These calculated values have been blurred a little, so none is exact

monoclinic HfO2 (P21/c), Ba on Hf's site next to W on Hf's site by approximate HSE06 (remark: the host may rearrange around Ba_Hf–W_Hf(+2)) => (1+/2+) double donor level above the valence band 0.48 eV